# Surrogate-model predictions (not calculations)

ML-r²SCAN predicts that the (0 0 1) surface plane of calcium bismuth fluoride (CaBi2F8) in #12 (from the bulk band edges) has an ionization energy of 7.2 eV.
ML-HSE gives the (0 1 0) surface plane of potassium zinc fluoride (K4Zn3F10) in #64 (from the bulk band edges) an ionization energy of 7.2 eV.
ML-HSE predicts that the (10-11) surface plane of sodium aluminum sulfide (NaAlS2) in #166 (from the bulk band edges) has an ionization energy of 6.1 eV.
ML-r²SCAN predicts that the (0 1 0) surface plane of Ag1 As1 Cu2 O4 in #9 (from the bulk band edges) has an ionization energy of 5.2 eV.